| compound | functional | mass density ρm [g/cm^3] |
|---|---|---|
| amorphous Si33.3Sr2.1O56.2N8.4 | an ML model of a learned potential | 2.48 |
| amorphous Si80Al10La10 oxide | an ML model of a learned potential | 2.64 |
| amorphous palladium-germanium-antimony-selenium (36 at.% Pd, 31 at.% Ge, 9 at.% Sb and 24 at.% Se) | an ML model of a learned potential | 4.94 |
| amorphous As29Ga17Si54 | an ML model of a learned potential | 4.06 |
| amorphous germanium-silicon-selenium-sulfur (35 at.% Ge, 7 at.% Si, 22 at.% Se and 36 at.% S) | an ML model of a learned potential | 3.48 |
| amorphous gallium-antimony-sulfur (9 at.% Ga, 8 at.% Sb and 83 at.% S) | an ML model of a learned potential | 2.66 |
| amorphous Al-La-Si-O (cation ratio Al:La:Si = 47:29:24) | an ML model of a learned potential | 3.92 |
| amorphous Si-Sr-Y-O (cation ratio Si:Sr:Y = 55:36:9) | an ML model of a learned potential | 3.45 |
| amorphous Si18.6Y6.8Ti6.1La4.3O60.3N3.9 | an ML model of a learned potential | 3.70 |
| amorphous germanium-arsenic-tellurium-selenium (37 at.% Ge, 5 at.% As, 33 at.% Te and 25 at.% Se) | an ML model of a learned potential | 4.90 |
| amorphous silicon-tellurium (43 at.% Si and 57 at.% Te) | an ML model of a learned potential | 4.11 |
| amorphous silicon-tellurium-selenium (9 at.% Si, 83 at.% Te and 8 at.% Se) | an ML model of a learned potential | 5.30 |